Values estimated by a neural network for possibly hypothetical materials.

We ran ML-r2SCAN on Cs4BaZn15Ge2Te4S18 [#10] and found that its estimated bandgap is 1.45 eV. We ran ML-r²SCAN+rVV10 on the Hf-Co-Bi compound Hf3CoBi [#11] and found that its estimated bandgap is 0.00 eV. When the Ba-Sr-Mg compound Ba3SrMg2 [#123] is calculated with ML-r2SCAN, the estimated bandgap is 0.00 eV. We ran ML-r²SCAN+rVV10 on the Ba-Pt compound Ba7Pt6 [#89] and found that its estimated bandgap is 0.00 eV.